Estimates, from a fitted model

# ML-estimated heat conductivity [W/(m K)]; ML-estimated bulk modulus [GPa]; ML-estimated ΔH_f [eV/atom]; ML-estimated average atomic volume [Å³]
K6CaSi2Sb10O23: 1.10, 34.3, -1.96, 17.6
Dy3SbO3: 1.81, 100, -3.10, 18.7
LaMg2Sb2: 3.89, 45.2, -0.84, 30
Ca3Al3N5: 5.7, 126, -1.39, 13.2
Sc0.96Yb0.04BO3: 17.9, 169, -3.37, 10.2
GdLu3O6: 5.1, 152, -3.86, 14.3
Rb9In13S24: 1.41, 24.4, -1.08, 29
RbRh: 22.5, 19.3, 0.24, 36
SrSiLi1.6N0.4: 1.67, 41.6, -0.46, 21
K3Li2ZnBr7: 0.55, 15.1, -1.80, 29
Ba4P2O: 0.84, 42.3, -1.63, 31
Ba0.03Y2.97Fe5O12: 6.2, 162, -2.59, 11.9
La3Er3Cr4S15: 1.18, 85, -1.79, 20
Ba9Zr6Mn4Te23Se2: 0.58, 39.3, -1.38, 32
Sm0.8Y0.2YbO3: 2.83, 150, -3.78, 14.0
Cs3Bi2I6F3 (P-3m1): 0.254, 15.2, -1.54, 38
Mg2HgSe3 (Cc): 1.06, 49.8, -1.02, 26
Na2NiC2O6: 2.57, 67, -1.74, 10.6
LiBiSeO (P4/nmm): 1.12, 62, -1.19, 18.0
Mg2GdSbO6 (Fm-3m): 3.85, 154, -2.84, 11.6
K3RbAg6S5: 0.58, 34.5, -0.69, 24
GeTe4Mo4 (Pbam): 1.99, 38.2, -0.25, 24
Sb4SnSe7: 0.74, 40.4, -0.30, 27
ScNi0.7Pt0.3Sb: 5.5, 112, -1.04, 19.4